# Properties predicted by machine learning

When Au3S2Cl3O (I-4m2, #119) is calculated with ML-r2SCAN+rVV10, the estimated hydrostatic deformation potential of the gap (dE_g/dlnV) is 0.2 eV.